{"formula": "hexagonal Ta2ScCsS6 (11-22) surface", "sg": "P6_3/mcm, #193", "xc": "ML-r2SCAN", "γ_surf [J m-2]": 0.33}
{"formula": "tetragonal Al2CuLiTe4 (1 1 0) surface", "sg": "I-4, #82", "xc": "ML-r²SCAN+rVV10", "γ_surf [J m-2]": 0.52}
{"formula": "orthorhombic Al24Sn7MnN32 (0 0 1) surface", "sg": "Fmm2, #42", "xc": "ML-r2SCAN", "γ_surf [J m-2]": 1.67}
{"formula": "monoclinic Cu3Te13AsPd6Se3 (1 0 0) surface", "sg": "P2_1/m, #11", "xc": "ML-r2SCAN", "γ_surf [J m-2]": 0.24}
{"formula": "Sn2Sb2Se5", "sg": "Pnma", "case": "(001) surface", "xc": "ML-r2SCAN", "γ_surf [J m-2]": 0.12}
{"formula": "KCe(SO4)2·H2O", "sg": "P21/c", "case": "(100) surface", "xc": "ML-r²SCAN+U", "γ_surf [J m-2]": 0.36}
{"formula": "cubic InNaFr2F6 (1 1 0) surface", "sg": "Fm-3m, #225", "xc": "ML-r2SCAN", "γ_surf [J m-2]": 0.41}
{"formula": "tetragonal Al8Cu4Ca (1 0 1) surface", "sg": "I4/mmm, #139", "xc": "ML-r2SCAN", "γ_surf [J m-2]": 1.22}